Properties predicted by machine learning for possibly hypothetical materials (not simulated directly):

At the ML-DFT (PBEsol) level, the orthorhombic BiGa (201) surface (Cmcm) shows a vacuum work function of 4.19 eV.
According to ML-r2SCAN with HSE06 band edges, a Hf₂Si contact to BP (001) (remark: this method failed a lab check) has an E_c − E_F at the interface of 0.94 eV.
According to ML-r2SCAN meta-GGA, the hexagonal LaRu₅ (112̄1) surface (P6/mmm) has an E_surf of 1.86 J m⁻².
According to ML-r2SCAN+rVV10, amorphous ZrO₂-TiO₂-La₂O₃-Sc₂O₃ (30.1 mol% TiO₂, 4.8 mol% La₂O₃ and 2.7 mol% Sc₂O₃, balance ZrO₂) (remark: a learned potential made the glass) has a formation energy of -3.61 eV/atom.
According to ML-HSEsol, cubic Li₂Te (Fm3̄m) has an E_form of -1.18 eV/atom.
At the ML-r2SCAN meta-GGA level, antimony in palladium at 550 K shows a grain boundary segregation free energy of -0.37 eV.
According to ML-r2SCAN+U, monoclinic Ca₂MnTaO₆ (P2₁/m) (remark: without LO-TO splitting) has an ω_max(Γ) of 826 cm⁻¹.
At the ML-r2SCAN+rVV10 level, a dilute Te dopant in hexagonal C (P6₃/mmc) shows a solution energy referenced to the solute's elemental chemical potential of 7.35 eV.